Machine-learning estimates, not calculations

Calculations on Bi on Si's site next to Sb on C's site in 4H-SiC (P63mc) with ML-predicted HSE06 yield a binding energy (positive if they attract) (Bi_Si(-1) + Sb_C(+1) → Bi_Si–Sb_C(0)) of 0.54 eV.
With ML-predicted HSE06, we obtain for the lithium–tantalum complex (Li$_{\mathrm{i}}$–Ta$_{\mathrm{Hf}}$) in monoclinic HfO$_{2}$ a binding energy (positive if they attract) (Ta_Hf(-1) + Li_i(+1) → Ta_Hf–Li_i(0)) of 0.57 eV.